Rough figures, taken from calculations and perturbed at random

Formula  Symmetry  System  Functional  Result
beta-Ga2O3  C2/m  C on O's site next to Zn on Ga's site  approximate HSE  binding energy E_b (E_F at midgap, isolated defects minus complex) 2.37 eV
monoclinic HfO2  P21/c  N on O's site next to Nb on Hf's site  approximate HSE  binding energy E_b (N_O⁺² + Nb_Hf⁺¹ → (N_O–Nb_Hf)⁺³, isolated defects minus complex) -0.39 eV